compound  symmetry  case  functional  E_f [eV]
orthorhombic Be3 O7 Sn2  Cmc2_1, orthorhombic  neutral point defect V_O, μ_O at the O-rich limit  ML-r2SCAN0  4.69
monoclinic Cu3 O15 V7 W1  C2/m, monoclinic  neutral point defect Vac_O, μ_O at the O-rich limit  ML-DFT-r2SCAN  4.54
triclinic Ag1 Ho1 S1 Te1  P-1, triclinic  neutral point defect V_Te, μ_Te at the Te-rich limit  ML-r2SCAN+rVV10  2.08
Ta2O5  Pmmn  neutral O vacancy, O-rich  ML-DFT-r2SCAN  5.13
Cd2InBSe5  P42/nmc  neutral Se vacancy, Se-rich  ML-r2SCAN+rVV10  1.86
cubic In5 Li1 S8  F-43m, cubic  neutral point defect V_Li, μ_Li at the Li-rich limit  ML-r2SCAN+rVV10  3.84
orthorhombic Ba1 Se8 Zr4  Pnma, orthorhombic  neutral point defect V_Se, μ_Se at the Se-rich limit  ML-r2SCAN+rVV10  3.71
Ni2HfSb  P63/mmc  neutral Hf vacancy, Hf-rich  ML-DFT-r2SCAN  3.32
CuRuO4  I41md  neutral O vacancy, O-rich  ML-DFT-r2SCAN  1.10
Na3BeP12WS18N2  P-1  neutral P vacancy, P-rich  ML-DFT-r2SCAN  0.83
rhombohedral Al2 Cu1 O6 Sb1  R3, rhombohedral  neutral point defect V_Sb, μ_Sb at the Sb-rich limit  ML-DFT-r2SCAN  3.30
triclinic B2 S5 Sr2  P1, triclinic  neutral point defect V_B, μ_B at the B-rich limit  ML-DFT-r2SCAN  2.71
tetragonal Cu1 Ga1  P4/mmm, tetragonal  neutral point defect V_Cu, μ_Cu at the Cu-rich limit  ML-DFT-r2SCAN  -0.12
Ba2YInS5  Cmc21  neutral Ba vacancy, Ba-rich  ML-r2SCAN+rVV10  7.71
tetragonal Ba2 Os3 Pd1 Si4  P-4m2, tetragonal  neutral point defect V_Ba, μ_Ba at the Ba-rich limit  ML-DFT-r2SCAN  3.28
BaPd2Se3  P41212  neutral Se vacancy, Se-rich  ML-r2SCAN+rVV10  2.32
rhombohedral Ag1 Bi2 S5 Sn1 Tl1  R3m, rhombohedral  neutral point defect V_Sn, μ_Sn at the Sn-rich limit  ML-r2SCAN+rVV10  1.19
trigonal C1 La1 Ti1 V1  P-3m1, trigonal  neutral point defect Vac_C, μ_C at the C-rich limit  ML-DFT-r2SCAN  2.56
monoclinic Co3 Fe1 Pt2  P2/c, monoclinic  neutral point defect V_Fe, μ_Fe at the Fe-rich limit  ML-DFT-r2SCAN  1.76
rhombohedral C3 S1 Sb3  R-3, rhombohedral  neutral point defect V_Sb, μ_Sb at the Sb-rich limit  ML-DFT-r2SCAN  1.39
InTi4Se8  F-43m  neutral Se vacancy, Se-rich  ML-r2SCAN+rVV10  2.65
trigonal La1 O6 Sc1 Te1  P-31c, trigonal  neutral point defect V_O, μ_O at the O-rich limit  ML-DFT-HSE06  3.21
double perovskite Ca2LaNbO6  -  neutral point defect V_La, μ_La at the La-rich limit  ML-DFT-r2SCAN  11.83
hexagonal Al1 Ga1 O2 Ti4  P-6m2, hexagonal  neutral point defect V_O, μ_O at the O-rich limit  ML-DFT-r2SCAN  5.51
monoclinic Se2 Te1 Zn3  Cc, monoclinic  neutral point defect V_Se, μ_Se at the Se-rich limit  ML-DFT-r2SCAN  3.82
monoclinic Al1 Cd1 S1 Sb1  Cc, monoclinic  neutral point defect V_Sb, μ_Sb at the Sb-rich limit  ML-r2SCAN+rVV10  3.11
tetragonal Cu3 Li2  I4/mmm, tetragonal  neutral point defect V_Cu, μ_Cu at the Cu-rich limit  ML-DFT-r2SCAN  0.61
monoclinic RaC2O4·2H2O  P2_1/c, monoclinic  neutral point defect V_H, μ_H at the H-rich limit  ML-r2SCAN+rVV10  2.87
MnSi  P-6m2  neutral Mn vacancy, Mn-rich  ML-DFT-r2SCAN  1.70
orthorhombic Ge1 Te3 Tl2  Pnma, orthorhombic  neutral point defect V_Te, μ_Te at the Te-rich limit  ML-DFT-r2SCAN  0.95
ZnGa2GeO6  R3  neutral Zn vacancy, Zn-rich  ML-DFT-r2SCAN  6.66
SiB12  Fm-3m  neutral B vacancy, B-rich  ML-DFT-r2SCAN  2.75